# Machine-learning estimates for real and hypothetical materials (not calculations)

* monolayer GeS on IrO2(110): ML-r2SCAN+rVV10 W_ad (unrelaxed) 2.8 J/m2
* AlBiSrO4 in No. 11: ML-DFT (r2SCAN) (remark: without LO-TO splitting) highest phonon wavenumber at q = 0 (without LO–TO splitting) 818 cm⁻¹
* (001) SnIn3MgP5 surface in No. 1, from the bulk band edges: ML-DFT (r2SCAN) valence band maximum below the vacuum level 5.2 eV
* amorphous La54Zn21Cr15Al10 oxynitride with 11% N: ML-r2SCAN+rVV10 (remark: a learned potential made the glass) mass density 5.8 g/cm3
* Ga3Te16Ir9S8 in R3m: ML-r2SCAN+rVV10 (remark: without LO-TO splitting) highest phonon wavenumber at q = 0 (without LO–TO splitting) 365 cm⁻¹
* Bi3Sn13Sc6Te14 in No. 12: ML-r2SCAN+rVV10 E_form -0.6 eV atom⁻¹
* MoNiCuO6 in No. 2: ML-r2SCAN+U+rVV10 E_form -1.3 eV atom⁻¹
* CuNbS3 in Pnma, Mg on Cu's site, in the growth that favours it most: ML-r2SCAN with HSE06 band edges (remark: further charges may be stable) defect formation energy with E_F halfway between the VBM and CBM 0.8 eV
* (311) TiMg3Si2O9 surface in No. 64, from the bulk band edges: ML-r2SCAN+U valence band maximum below the vacuum level 7.9 eV
* W3In6Al2Ti5 in No. 5: ML-DFT (r2SCAN) bulk modulus 122 GPa
* difluorophenol in No. 19: ML-r2SCAN+rVV10 electron band mass 6 mₑ
* Hf5GaSi3Sn3B in P4/nmm: ML-DFT (r2SCAN) bulk modulus 120 GPa
* ZrHf2Ba in No. 99: ML-DFT (r2SCAN) Drude plasma frequency 3.0 eV
* TiFeRuSe in F-43m: ML-DFT (r2SCAN) (remark: without LO-TO splitting) highest phonon wavenumber at q = 0 (without LO–TO splitting) 270 cm⁻¹
* cubic C(111)/Sr4P2O(101), coincidence cell 3: ML-r2SCAN+rVV10 with HSE06 band edges valence band offset ΔE_v (positive if lower in the substrate) -0.7 eV
* IrPo6Br3 in No. 167: ML-hybrid DFT (HSE06) ion-clamped dielectric constant 11
* Cu3Mn(IO3)6 in P-1, (001) surface: ML-DFT (r2SCAN) ΔE_H* (r2SCAN) -0.8 eV
* AgHg2BS4 in I-4, at 300 K: ML-DFT (r2SCAN) isotopically pure lattice thermal conductivity 0.4 W/mK
* a-Ba0.8Ge0.2O1.2/GaN heterojunction: ML-r2SCAN with hybrid band edges (remark: a learned potential made the glass; this method failed a lab check) CBO (insulator relative to the semiconductor) 1.1 eV
* YNa2IO6 in No. 14: ML-DFT (r2SCAN) electron band mass 0.7 mₑ
* InZrAu2 in No. 225, Au hopping between interstitial positions, path: the easiest: ML-r2SCAN on a learned potential's paths E_m 0.2 eV
* Li8Ta2O9 in P-1: ML-DFT (r2SCAN) hole effective mass m_h* 5 mₑ
* Ba3(AsO4)2 in R-3m, K on Ba's site: ML-hybrid DFT (HSE06) (remark: further charges may be stable) acceptor ionization energy (−/0) 0.7 eV
* amorphous Ta55Al22Sr18Ba5 oxide: ML-DFT (r2SCAN) (remark: a learned potential made the glass) static k value 14
* SnAl4Sb2Te in No. 121, Al monovacancy (VAl), growth conditions most conducive to defect formation: ML-r2SCAN with HSE06 band edges (remark: further charges may be stable) defect formation energy with E_F halfway between the VBM and CBM 2.0 eV
* La3AsP2 in No. 164: ML-r2SCAN+rVV10 shear modulus μ 48 GPa
* TiIr3/diamond(110) interface: ML-r2SCAN with HSE06 band edges (remark: this method failed a lab check) n-type Schottky barrier 4.4 eV
* Ta(100)/CdF2(111) interface: ML-r2SCAN+rVV10 with HSE06 band edges (remark: this method failed a lab check) n-type Schottky barrier 0.2 eV
* CuFe4Mo in No. 216: ML-DFT (r2SCAN) Drude plasma frequency 3.5 eV
* Au3Cu21ScS7 in No. 74: ML-DFT (r2SCAN) Drude plasma frequency 2.6 eV
* RuB2/AlN(10-10) interface: ML-r2SCAN with HSE06 band edges (remark: this method failed a lab check) n-type Schottky barrier 2.2 eV
* a-Nb0.6La0.4O2.1/GaN heterojunction: ML-r2SCAN with hybrid band edges (remark: a learned potential made the glass; this method failed a lab check) CBO (insulator relative to the semiconductor) 1.3 eV